tetragonal ordered Rb2Te0.8S0.2 (I4/m, tetragonal); ML-r2SCAN+rVV10; hole mass: 8.5 m_e
KI(100)/Sc2O3(110) interface; ML-r2SCAN+rVV10 (remark: this method failed a lab check); work of separation: 0.44 J/m²